Properties predicted by machine learning for materials that may not exist

With ML-r2SCAN+rVV10, we obtain for Ni(111)/B-ended ScB2(11−21) (remark: this method failed a lab check) a work of separation of 4.65 J/m².
With ML-DFT (r2SCAN), we obtain for a neutral Ca vacancy (V_{Ca}) in intermetallic CaNiIr (space group No. 74) (calcium chemical potential at its upper limit) a defect formation energy of 2.60 eV.